Surrogate-model predictions (not first-principles results)

We ran ML-r²SCAN+rVV10 on Sn3GeTe4 [P-6m2] and found that its ΔE(VB1–VB2) is 0.25 eV. We ran ML-DFT (r2SCAN) on LaNbO6Ti [Pna21, no. 33] and found that its ΔE(VB1–VB2) is 0.00 eV. We ran ML-DFT (r2SCAN) on Al2BaGe2O8 [C2/c, no. 15] and found that its ΔE(VB1–VB2) is 0.00 eV. We ran ML-DFT (r2SCAN) on CaFMgNbO4 [C2/c, no. 15] and found that its ΔE(VB1–VB2) is 0.00 eV. When Cs2TaSI5 [P1] is calculated with ML-r²SCAN+rVV10, the ΔE(VB1–VB2) is 0.02 eV. We ran ML-r²SCAN+rVV10 on SSr2Te [Cmcm, no. 63] and found that its ΔE(VB1–VB2) is 0.07 eV. When Ca9MoO16Sr4 [P2/c, no. 13] is calculated with ML-DFT (r2SCAN), the ΔE(VB1–VB2) is 0.00 eV. We ran ML-DFT (r2SCAN) on dicalcium silicate [C2, no. 5] and found that its ΔE(VB1–VB2) is 0.03 eV. When As2Ge3Se6 [R-3m, no. 166] is calculated with ML-r²SCAN+rVV10, the ΔE(VB1–VB2) is 0.23 eV. We ran ML-DFT (r2SCAN) on KMo2O8Y [P-3m1, no. 164] and found that its ΔE(VB1–VB2) is 0.00 eV. We ran ML-r²SCAN+rVV10 on Br6H2Se [C2/c, no. 15] and found that its ΔE(VB1–VB2) is 0.01 eV. When KNa2P2Sc [Ibam, no. 72] is calculated with ML-r²SCAN+rVV10, the ΔE(VB1–VB2) is 0.53 eV. When ZnH4C4O4 [C2/c] is calculated with ML-DFT (r2SCAN), the ΔE(VB1–VB2) is 0.00 eV. We ran ML-r²SCAN+rVV10 on Ag2InGaSe4 [Aem2] and found that its ΔE(VB1–VB2) is 0.08 eV. We ran ML-r²SCAN+rVV10 on Cl10KNb2Rb3S2 [I4mm, no. 107] and found that its ΔE(VB1–VB2) is 0.03 eV. When Br6PbRbSc [P-31c, no. 163] is calculated with ML-r²SCAN+rVV10, the ΔE(VB1–VB2) is 0.00 eV.